Rough figures, taken from calculations and perturbed at random.

We report the approximate PBE0 binding energy (positive if they attract) (Ti_Zr(-1) + v_O(+1) → Ti_Zr–v_O(0)) for a defect pair of zirconium-site titanium and an oxygen monovacancy in monoclinic ZrO$_{2}$ (P2$_{1}$/c) as about 0.7 eV.
The approximate DFT-HSE06 functional places the transition level above valence band (0/-1) for a boron–nitrogen divacancy in h-BN at about 2.80 eV.
With exchange and correlation described by approximate HSE06+SOC, the electron barrier from the first layer into the second for the interface of MgS with Zn$_{0.75}$Mg$_{0.25}$Se, strained to GaAs (110) is about -0.51 eV.
Question: For Sb$_{2}$TeSe$_{2}$ (0001) covered by Cu$_{2}$S (102), what is the valence offset (film less substrate) in approximate r²SCAN+rVV10 with HSE06 band edges? Answer: about 0.31 eV.
In the approximate DFT-r2SCAN description of Li as an interstitial at the interface of Si0.5Ge0.5 on Ge(001) (0.78×10¹⁴ per cm²) (remark: the alloy is an ordered stand-in), the segregation energy (from the interior of Si0.5Ge0.5) is 0.16 eV.
The short answer is that the approximate r²SCAN+rVV10 with HSE06 band edges electron barrier from the lower sheet into the upper for the 2D heterostructure SnS$_{2}$/MoSeS is about -0.48 eV.
The approximate DFT-r2SCAN value of the upper bound on the migration barrier (within the (0 1 0) plane) for nickel interstitial migration in orthorhombic HfO$_{2}$ (Pca2$_{1}$, polar orthorhombic, q = 0) is 0.80 eV.
In the case of Lu on Hf's site next to S on O's site in monoclinic HfO2 (P21/c) (remark: Lu_Hf–S_O(+7) may not be converged; the host may rearrange around Lu_Hf–S_O(+5); Lu_Hf–S_O(+5) may not be converged; a level of Lu_Hf–S_O may be missing), the transition level above valence band (+7/+5) from approximate PBE0 is about 0.45 eV.
